compound; symmetry; system; theory; remark; result
triclinic C₁₀H₁₄BrMnN₅O₅; P1̄; -; ML-DFT-HSE06; -; predicted energy band gap 3.1 eV
rhombohedral Rb₂GeTeO₆; R3; Ge(Te) center; ML-DFT-HSE06; further charges may be stable; (+/0) thermodynamic transition level above the valence band edge 1.2 eV
Ni7Si; Fm-3m; -; ML-DFT-r2SCAN; -; bulk modulus 224 GPa
Mn2Ta2O7; C2/c; -; ML-DFT-r2SCAN; -; predicted energy band gap 2.6 eV
monoclinic TcAl₂Fr₂F₁₂; P2₁/c; -; ML-r2SCAN and HSE06; -; ε_s 6.5
melt-quenched amorphous GeTeS (atomic ratio Ge:Te:S = 50:31:19); -; -; ML-r2SCAN+rVV10; a learned potential made the glass; E-modulus 32 GPa
orthorhombic TaLi₃O₄; Pmn2₁; (110) surface plane, from the bulk band edges; ML-r2SCAN+U; -; ionization energy 6.8 eV
Pb₀.₅Ba₀.₅TiO₃/YLuO₃ interface (substrate: LaScO₃(001)); -; -; an ML model of a dielectric-dependent hybrid + SOC; this method failed a lab check; valence band discontinuity ΔE_v (positive if higher in the first layer) 0.4 eV
ScHfN2; Fd-3m; -; ML-DFT-r2SCAN; -; bulk modulus 248 GPa
amorphous Si51Zn49 oxide; -; -; ML-r2SCAN+rVV10; a learned potential made the glass; E-modulus 72 GPa
monoclinic KSi₈As₃; C2/m; C(As) center; ML-r2SCAN+rVV10 with HSE06 band edges; further charges may be stable; (0/-) thermodynamic transition level above the valence band edge 0.2 eV
rhombohedral Al₂O₃(0001) covered by tetragonal PdSe(100); -; -; ML-r2SCAN+rVV10 with HSE06 band edges; -; valence band discontinuity ΔE_v (positive if higher in the film) 1.3 eV
orthorhombic Sn₃Ni₃Al₄O₁₂; Pnnm; (011) surface plane; ML-RPBE; -; RPBE-calculated oxygen adsorption energy ΔE_O* 1.7 eV
orthorhombic GaZn₂HgCu₃SiSe₈; P222; -; ML-DFT-r2SCAN; -; isotopically pure average lattice thermal conductivity at room temperature (r2SCAN, BTE) 1.9 W/m·K
melt-quenched amorphous Si₂₀.₁Al₉Ga₆.₈O₆₄; -; -; ML-r2SCAN+rVV10; a learned potential made the glass; formation energy per atom -2.8 eV/atom
monoclinic Co₂CuZr₂; C2/m; -; ML-DFT-r2SCAN; -; unscreened plasma frequency 2.6 eV